Properties predicted by machine learning for materials that may not exist

SnV2O6 (C2/c), O vacancy by ML-HSE06 (remark: further charges may be stable) -> E(0/+) - E_VBM 1.6 eV
BiAl2Se4 (P4/nnc), substitutional F impurity at the Se site by ML-HSE06 (remark: further charges may be stable) -> E(0/+) - E_VBM 2.0 eV
Cu2CdSiSe4 (Pmn21), substitutional Pm impurity at the Cd site by ML-r²SCAN with HSE06 band edges (remark: further charges may be stable; 4f levels left out) -> E(0/+) - E_VBM 1.6 eV
Zn5As2S10 (C2), substitutional Ce impurity at the Zn site by ML-HSE06 (remark: further charges may be stable) -> E(0/+) - E_VBM 2.1 eV
CdInAsS (R3m), Y on Cd's site by ML-HSE06 (remark: further charges may be stable) -> E(0/+) - E_VBM 0.9 eV
KCuS (Pnma), substitutional Rb impurity at the S site by ML-r²SCAN+rVV10 with HSE06 band edges (remark: further charges may be stable) -> E(0/+) - E_VBM 1.8 eV
Al17S21N3 (P1), N self-interstitial by ML-HSE06 (remark: further charges may be stable) -> E(0/+) - E_VBM 1.1 eV
ScGa3As4 (P-43m), interstitial As by ML-HSE06 (remark: further charges may be stable) -> E(0/+) - E_VBM 0.8 eV
KNaZnSiSe4 (P4/nbm), Zn vacancy by ML-r²SCAN with HSE06 band edges (remark: further charges may be stable) -> E(0/+) - E_VBM 0.4 eV
Cu2CdSnSe2S2 (C2), substitutional In impurity at the Cd site by ML-HSE06 (remark: further charges may be stable) -> E(0/+) - E_VBM 0.8 eV
BaMg2P2 (P-3m1), substitutional Au impurity at the Mg site by ML-HSE06 (remark: further charges may be stable) -> E(0/+) - E_VBM 0.3 eV
Ge15Te3Se12S (Cm), Ge vacancy by ML-HSE06 (remark: further charges may be stable) -> E(0/+) - E_VBM 0.0 eV